Surrogate-model predictions (not first-principles results)

With ML-r2SCAN, we obtain for Al and In on each other's sites in In3AlP4 [I-42m] (charge: 0) an energy required to interchange two atoms on nearby lattice sites of -0.02 eV.